Neither calculated nor measured, every value below is a machine-learned model's estimate of what the named method would find. Some random noise has been added.

The ML-predicted r2SCAN dopant segregation energy for C occupying one Ge site at the Hf3Rh5/Ge(001) interface (remark: an idealized interface) is -1.2 eV.
Density functional theory with ML-predicted r2SCAN puts the solute segregation energy (energy with the dopant at its preferred interface site less that with it in the semiconductor) for a single Hf interstitial at an interface site in the Zr5Ge3/SiGe(110) stack (remark: an idealized interface) at -2.41 eV.
For reference, the ML-predicted r2SCAN dopant segregation energy (best interface site relative to the semiconductor interior, negative if the interface is preferred) for the Au_i defect at the buried interface of ZrCu5 (relaxed from COD 1524372)-covered Si(111) (remark: an idealized interface) is -2.7 eV.
The interface segregation energy (referenced to the dopant inside the semiconductor, negative if the best interface site attracts it) that ML-predicted r2SCAN assigns to the Cu_i defect at the Ge(001) face beneath a layer of Ni2Si (remark: an idealized interface) is about -2.2 eV.
Result for PtGe2 on Ge(111) with a substitutional Bi atom at the interface (remark: an idealized interface), ML-predicted r2SCAN level, segregation energy (final minus initial energy as the dopant leaves the semiconductor interior for the best interface site): about -1.3 eV.
Our ML-predicted r2SCAN estimate of the dopant segregation energy (positive if the dopant prefers the semiconductor interior to every interface site) for the B_i defect at the buried interface of Cu-covered Si(111) (remark: an idealized interface) is -2.8 eV.
